Learned estimates of DFT results for real and hypothetical materials

ML-r²SCAN run on arsenic in copper at 750 K finished: grain-boundary segregation free energy ΔG_seg = -0.6 eV
ML-r²SCAN run on potassium in gold at 500 K finished: grain-boundary segregation free energy ΔG_seg = -1.0 eV